Approximate values from a learned model (not first-principles results):

a (010)-oriented TlGeTeSe surface [Cc, monoclinic] was studied in ML-r2SCAN+rVV10, where its ionization potential equals 4.9 eV.
Within ML-r²SCAN, the (11-21) surface of Pa9Ni6Ge8Sb4Rh3 [P3m1] is found to have an ionization potential of 4.0 eV.
The (331) face of C (carbon) [Fm-3m, cubic] was studied in ML-r²SCAN, where its ionization potential equals 6.0 eV.
The (100) surface of Na3Ce2NpS6 [P1] was studied in ML-r²SCAN, where its ionization potential equals 3.1 eV.
Within ML-r2SCAN+rVV10, a (100)-oriented CaZnC<sub>2</sub>N<sub>4</sub> surface [Pbca, orthorhombic] is found to have an ionization potential of 5.6 eV.
a (101)-oriented SnGeTeSe surface [P2<sub>1</sub>/m, monoclinic] was studied in ML-r²SCAN, where its ionization potential equals 4.6 eV.
Within ML-GGA-PBEsol, a (010)-oriented ScInTe<sub>3</sub> surface [Cc, monoclinic] is found to have an ionization potential of 5.3 eV.
a (010)-oriented CdLi<sub>4</sub>O<sub>3</sub> surface [P2<sub>1</sub>/c, monoclinic] was studied in ML-r2SCAN+rVV10, where its ionization potential equals 4.7 eV.